| Crystal | Symmetry | System | Theory | WF [eV] |
|---|---|---|---|---|
| orthorhombic BaAg$_{2}$BiF$_{8}$ | Pmn2$_{1}$ | (120) surface | ML-r2SCAN | 6.17 |
| rhombohedral Sr$_{2}$N | R$\bar{3}$m | (0001) surface | ML-r2SCAN+D4 | 3.37 |
| tetragonal LaRhCuSi$_{2}$ | I$\bar{4}$m2 | (100) surface | ML-r2SCAN | 3.87 |
| tetragonal SrCo$_{2}$As$_{2}$ | I4/mmm | (110) surface | ML-r2SCAN | 3.50 |